# Values estimated by a neural network (not simulated directly)

formula, space group, functional, longitudinal sound speed [km/s]
tetragonal Sr6Ca5Mn4Fe5, P4/nmm, ML-r²SCAN, 3.5